| Crystal | Symmetry | System | Method | Remark | Transition level above valence band (+1/0) [eV] |
|---|---|---|---|---|---|
| monoclinic AgZnInSe3 | Cm, #8 | Al-on-Zn substitution | ML-HSE06 | further charges may be stable | 0.91 |
| orthorhombic molybdic anhydride | Pbcn, #60 | H in an interstitial position | ML-r2SCAN with HSE06 band edges | further charges may be stable | 2.72 |
| HgZn5Se3S3 | Pmm2 | Ni on Zn's site | ML-HSE06 | further charges may be stable | 0.01 |
| monoclinic RbAg3S2 | C2/m, #12 | Pr-on-Rb substitution | ML-r2SCAN with HSE06 band edges | further charges may be stable; 4f levels left out | 1.11 |
| tetragonal Bi4Si2O7Te3 | I4_1/amd, #141 | F-on-O substitution | ML-r2SCAN with HSE06 band edges | further charges may be stable | 1.13 |
| monoclinic YPS | C2/m, #12 | Zr-on-Y substitution | ML-r2SCAN with HSE06 band edges | further charges may be stable | 5.35 |
| Tl3InSe3 | P21/m | interstitial Tl | ML-r2SCAN+rVV10 with HSE06 band edges | further charges may be stable | 0.68 |
| monoclinic KSnO(NbO4) | C2/c, #15 | Nb monovacancy | ML-r2SCAN with HSE06 band edges | further charges may be stable | 1.53 |
| rhombohedral Ba3W2O9 | R-3c, #167 | Mn-on-W substitution | ML-HSE06 | further charges may be stable | 0.65 |
| K5AuP2 | P63/mmc | Ba on Au's site | ML-HSE06 | further charges may be stable | 1.11 |
| TlTmHfSe4 | P-1 | F on Se's site | ML-r2SCAN+rVV10 with HSE06 band edges | further charges may be stable; 4f levels left out | 1.57 |
| BeSnAs2 | I-42d | Sn vacancy | ML-HSE06 | further charges may be stable | 0.07 |
| monoclinic ScY7N8 | Cm, #8 | antisite Y on the N sublattice | ML-r2SCAN with HSE06 band edges | further charges may be stable | 1.21 |
| double perovskite strontium magnesium tungstate | I4/m, #87 | Al-on-Mg substitution | ML-HSE06 | further charges may be stable | 4.01 |
| hexagonal boron nitride | P6_3/mmc, #194 | C-on-N substitution | ML-r²SCAN | further charges may be stable | 0.10 |
| orthorhombic ordered ZnAs0.5P0.5 | Pca2_1, #29 | P self-interstitial | ML-HSE06 | further charges may be stable | 0.53 |
| monoclinic scandium orthoniobate | P2/c, #13 | O monovacancy | ML-DD-RSH-CAM | further charges may be stable | 4.71 |
| ZnS | P63mc | Al on Zn's site | ML-HSE06 | further charges may be stable | 3.40 |
| tetragonal yttrium oxytelluride | I4/mmm, #139 | F-on-Te substitution | ML-r2SCAN with HSE06 band edges | further charges may be stable | 1.56 |
| orthorhombic Ca5Al2P6 | Pbam, #55 | Co-on-P substitution | ML-r2SCAN with HSE06 band edges | further charges may be stable | 0.29 |
| rhombohedral ordered Sc0.25Al0.75N | R-3, #148 | N self-interstitial | ML-HSE06 | further charges may be stable | 1.48 |
| orthorhombic SrNb2O4 | Pbcm, #57 | C-on-O substitution | ML-HSE06 | further charges may be stable | 0.16 |
| rhombohedral Co3LaSnS2 | R-3m, #166 | Cl-on-S substitution | ML-r2SCAN with HSE06 band edges | further charges may be stable | 0.63 |
| yavapaiite-type BaSn(PO4)2 | - | O self-interstitial | ML-r2SCAN with HSE06 band edges | further charges may be stable | 1.83 |